Estimated by a model fitted to DFT

Pm-3m LaMg(110) on R-3c Ni3C(10-14) by ML-r²SCAN+rVV10 -> work of separation 3.42 J/m2